Q: What does ML-DFT-r2SCAN give for La2ZrPt4Ge3 (No. 115)?
A: The plasma frequency is 3.06 eV.